# Neural-network predictions for known or invented materials

At the ML-r2SCAN on a learned potential's paths level, Sr migration by the interstitial mechanism in SrSnSi3O9 (P-6c2) (charge: 2, path: the easiest) shows a migration barrier of 2.58 eV.